Estimates, from a fitted model

For each compound: ML-estimated average volume per atom [Å³]; ML-estimated formation energy [eV/atom]
SrPuLi2 | 31.4, 0.02
IMo2O5PuZn | 15.53, -2.11
Hf2U | 23.1, -0.03
Rb10Th3P10S36 (C2/c) | 27.8, -1.08
VSeH9C3UO5 | 10.53, -1.03
C2O15Rb2SrU3 | 16.06, -2.77
F4Ge14H20O4Re2U | 13.83, -0.59
Rb2PuBr6 | 35.9, -1.92
CaO8Se2U | 14.55, -2.18
Sr0.06Ba2.94U2As4O19 | 15.79, -2.53
O3PuSr | 15.48, -3.45
Ag2MgMo8O32Th3 | 14.92, -2.34
PtSi2Th (Immm) | 18.75, -1.00
CuSe3TlU | 25.6, -0.97
F5LiNp | 12.77, -3.76
BaCdIrS7U | 23.3, -1.24
Sr3U2Fe4P6O28 | 13.05, -2.76
CdSe3U | 25.9, -1.21
Th7Pd3 | 27.6, -0.52
K2ThW0.05Te2.95O12 | 15.10, -1.87
AmO18N9 | 13.67, -0.51
KBa3Ca4Np7Cu3O28 | 14.23, -3.07
Bi2PdU | 24.9, -0.50
Ce0.2Th0.8Ni5 | 13.98, -0.34
KNa2Cs3U2O9 | 18.39, -2.69
Nd10S27Th9 | 23.5, -2.32
O4PaV | 12.68, -3.28
O15Rb2Th7 | 16.57, -3.78